Neural-network predictions for real and hypothetical materials (not first-principles results)

According to ML-DFT (r2SCAN), H3BiV2O8 (P-3m1) has an electron eff. mass (ab plane) of 2.38 mₑ.

According to ML-r2SCAN+U, AlPaZrO6 (P-31c) has an electron eff. mass (ab plane) of 19.9 mₑ.

According to ML-DFT (r2SCAN), Rb2CsSbF6 (R3) has an electron eff. mass (ab plane) of 1.64 mₑ.

At the ML-r2SCAN+rVV10 level, NaGaGeSe4 (#82) shows an electron eff. mass (ab plane) of 0.82 mₑ.